About these data: all values are estimated by a machine-learned model of the named method and are neither calculated nor measured. Some random noise has been added.

Method: estimated DFT (r2SCAN); property: dopant segregation energy (best interface site relative to the semiconductor interior, negative if the interface is preferred); structure: one Sn atom in place of a host Si atom located at the Si(111)/TiB2 boundary (remark: an idealized interface); value: -0.7 eV.
The value we adopt for the estimated DFT (r2SCAN) relaxed work of separation (impurity left on the energetically preferred surface) of the Mo(110)/rhombohedral perovskite-type LaAlO3(10-10) boundary decorated with H impurities at 3.6e14 cm⁻² (remark: not checked against measurements) is 0.9 J m-2.
Within the estimated DFT (r2SCAN) approximation, the relaxed adhesion energy (work per area to split the interface, minimized over which surface keeps the impurity) for the interface between Ru(0001) and B-type pentoxide-type Ta2O5(100) containing 8.7 atoms/nm² of F (remark: not checked against measurements) takes the value 0.2 J m-2.
The binding energy of the complex for neutral pair from neutral constituents (energy released on pairing) obtained with estimated hybrid DFT (HSE06) for the Li-Al pair (Li<sub>Ga</sub>–Al<sub>Ga</sub>) in monoclinic gallium oxide is 0.5 eV.
The estimated DFT (r2SCAN) number for the bulk-to-interface segregation energy of the C_i defect at the interface that Si(001) forms with TiRu (remark: an idealized interface) is -2.09 eV.
Next is an interface between a-Hf0.7Ga0.3O1.85 and SiGe3(001) containing an interstitial C atom (remark: an idealized interface; a learned potential made the glass), where estimated DFT (r2SCAN) puts the segregation energy (negative when the best interface site is more stable than a site inside the semiconductor) at -0.5 eV.
Question: For NiAl(110) on rutile-type MgF2(110) with a sheet density of 1.3e15 Mn atoms per cm² where the two meet (remark: not checked against measurements), what is the interfacial work of separation (both surfaces relaxed, impurity retained by the one that binds it more strongly) in estimated DFT (r2SCAN)? Answer: 0.4 J m-2.
Property: E_bind (positive means attraction) for neutral defects; system: Ta in an interstitial position paired with Fe in an interstitial position in wurtzite ZnO (P6₃mc, no. 186); estimated hybrid DFT (HSE06) value: about 1.7 eV.
Density functional theory with estimated DFT (r2SCAN) puts the segregation energy per dopant atom for S at an interstitial site at the interface between Ir2Si (Co2Si type) and Si(111) (remark: an idealized interface) at about -2.3 eV.
In this work, the relaxed separation work for Mo-terminated cubic perovskite-type SrMoO3(001) covered first with C at a coverage of 1.33 ML and then with Bi(0001) (remark: this method has passed no lab check, and failed one on pairs that react) at the estimated r²SCAN+rVV10 level is 0.9 J m-2.
As for the complex formed by Ga-site Re and Zn at an interstitial site in cubic gallium(III) arsenide, the E_bind (neutral defects, energy cost of separating the pair) with estimated hybrid DFT (HSE06) comes out at about 0.8 eV.
The short answer is that the estimated hybrid DFT (HSE06) association energy for neutral defects (> 0 is attractive) for the Sb-Au pair (Sb_Se–Auᵢ) in 2H-WSe₂ is 1.0 eV.
In this work, the binding energy for neutral defects (positive = bound) for Hf on Sn's site next to interstitial Fe in alpha-SnO (P4/nmm) at the estimated hybrid DFT (HSE06) level is 0.2 eV.
